ML estimates for possibly hypothetical materials.

Calculations on hexagonal Si₃N₄(101̄0) contacted by ScAl₃(110) with ML-r2SCAN+rVV10 with HSE06 band edges (remark: this method failed a lab check) yield an n-type Schottky barrier of 3.1 eV.
Calculations on PtO₂(110) contacted by V(100) with ML-r2SCAN+rVV10 with HSE06 band edges (remark: this method failed a lab check) yield an n-type Schottky barrier of 0.9 eV.
Calculations on Pbam Ru5Si3(100) on P2/c YTaO4(001) with ML-r2SCAN+rVV10 with HSE06 band edges (remark: this method failed a lab check) yield an n-type Schottky barrier of 1.5 eV.
With ML-r2SCAN+rVV10 with HSE06 band edges, we obtain for Pm-3m VRh3(110) on Pnma SnSe(100) (remark: this method failed a lab check) an n-type Schottky barrier of 0.2 eV.